Wherever a method is named below, the value is a machine-learned estimate of what it would give, not a calculation or measurement. Some random noise has been added.

With the estimated HSE06 functional, the total association energy (energy released when the vacancy and all dopants come together, all species neutral) for a cluster of one Mg and two Sn substituted next to a vacancy in diamond-cubic Ge (Fd-3m) works out to 2.9 eV.
According to estimated HSE06, the binding energy (neutral pair from neutral constituents, isolated defects minus complex) for interstitial Al next to interstitial Mn in Cu2O (Pn-3m) equals 2.5 eV.
Note on the (B_i–O_i) defect complex in cadmium telluride: binding energy (positive if they attract) (between neutral defects) with estimated HSE06 is 4.4 eV.
The energy of segregation (dopant at the optimal interface site minus dopant in the semiconductor) for the W interstitial in the interfacial region of YNi (relaxed from COD 2106095)/Si(100) (remark: an idealized interface), according to estimated r2SCAN, is -2.62 eV.
We consider the Ga-O pair (GaSi–OC) in 4H-silicon carbide (P6₃mc, no. 186), for which the estimated HSE06 binding energy (neutral pair from neutral constituents, energy released on pairing) is 3.6 eV.
[estimated HSE06] The stepwise interstitial binding energy for the complex formed when the O_i defect joins a complex of one vacancy and four Bi on adjoining lattice sites in diamond-cubic Ge (Fd-3m) (remark: all defects neutral) is 0.2 eV.
For Cl on Te's site next to interstitial Mo in zinc-blende CdTe (F-43m), estimated HSE06 gives the binding energy (positive if they attract) (between neutral defects) as about 0.8 eV.
If estimated r2SCAN is used for one Zr atom in an interstitial position placed at the PtGe (MnP type)-on-Si(111) interface (remark: an idealized interface), the resulting minimum segregation energy (interface minus semiconductor interior, at the most favourable site) is -2.2 eV.
Estimated HSE06 puts the association energy for neutral defects (positive if bound) for a vacancy–Pt defect pair (Va_B–Pt_i) in hexagonal boron nitride at 7.40 eV.
